According to ML-HSE06, YSc2S4 (space group Cmmm) has an estimated band gap of 0.00 eV.
At the ML-r²SCAN level, crystalline Zr in contact with a-HfSiO4 (remark: a learned potential made the glass) shows an unrelaxed work of adhesion of 3.08 J/m^2.